Machine-learning estimates, not calculations

{"formula": "SiC", "sg": "F-43m", "case": "substitutional Cd on the Si sublattice diffusing with a Si vacancy with charge -2, 3C", "xc": "ML-estimated r2SCAN", "diffusion barrier [eV]": 4.11}